Surrogate-model predictions

According to surrogate HSE06, Se on O's site next to interstitial N in alpha-quartz SiO2 [P3221] has a binding energy for all-neutral constituents of 0.54 eV.

According to ML-predicted HSE06, a vacancy on the Zr site next to an extra, interstitial Cr atom in Hf0.5Zr0.5O2 in hafnia's polar orthorhombic form, with Hf and Zr in alternate (001) planes has an energy lowering upon pairing, v_Zr(-4) + Cr_i(+2) → v_Zr–Cr_i(-2) of 3.8 eV.

According to ML-estimated r2SCAN, the interstitial N atom carrying total charge +1 in HfO2 [P21/c] (monoclinic) has a migration energy of 2.38 eV.

According to ML-HSE06, the nearest-neighbour configuration of the Ca_Ga substitutional defect and S on the As sublattice in zinc-blende GaAs has a complex binding energy with E_F at the valence band's top of 0.82 eV.

According to ML-estimated HSE06, Hf on Al's site next to interstitial Fe in wurtzite AlN has a binding energy (positive if they attract) (between neutral defects) of 0.84 eV.

According to surrogate HSE06, a nearest-neighbor pair of S on the O site and substitutional Ca on the Sc sublattice in bixbyite Sc2O3 has a complex binding energy for total charge +1 of 0.88 eV.

According to ML-predicted HSE06, tin at a germanium site beside scandium replacing a germanium atom in quartz-type GeO2 has an energy lowering upon pairing, Sc_Ge(0) + Sn_Ge(0) → Sc_Ge–Sn_Ge(0) of 0.17 eV.

At the estimated HSE06 level, a nearest-neighbor pair of lutetium replacing an aluminum atom and substitutional iron on the aluminum sublattice in α-Al2O3 (remark: shallow levels aren't counted) shows a transition level below conduction band (+1/0) of 6.87 eV.

At the ML-HSE06 level, the Ca_Ga-Y_Ga pair in wurtzite GaN shows a complex binding energy for total charge -1 of -0.07 eV.

At the ML-predicted HSE06 level, the nearest-neighbour configuration of N on the O sublattice and the C_O substitutional defect in hexagonal La2O3 [P-3m1] shows an energy lowering upon pairing, C_O(+2) + N_O(-1) → C_O–N_O(+1) of 2.04 eV.

At the ML-HSE06 level, interstitial Cr atoms in the +2 charge state in ZrO2 (monoclinic) shows a long-range migration barrier of 2.55 eV.

At the ML-estimated HSE06 level, interstitially diffusing Cr in charge state +3 in InP (zinc-blende) shows a migration barrier of 1.57 eV.

At the ML-predicted HSE06 level, a complex of N in place of one As atom and an extra, interstitial F atom in In0.5Ga0.5As, with In and Ga in alternate (001) planes (the real alloy is mostly random) shows a binding energy (positive if they attract) (Fermi level at the conduction band's bottom) of 0.31 eV.

According to ML-estimated HSE06, an extra F atom between lattice sites as a nearest neighbour of N occupying one C site in diamond has a binding energy of the pair in charge state 0 of 2.24 eV.

At the estimated HSE06 level, Al on Y's site next to In on Y's site in C-type Y2O3 (remark: shallow levels aren't counted) shows a transition level below conduction band (+1/0) of 4.72 eV.

According to ML-HSE06, one Sb atom in place of a host Ga atom immediately neighbouring the Nb-on-Ga substitution in zinc-blende GaP [F-43m] (remark: shallow levels aren't counted) has a (+2/0) level measured from the valence band maximum of 1.28 eV.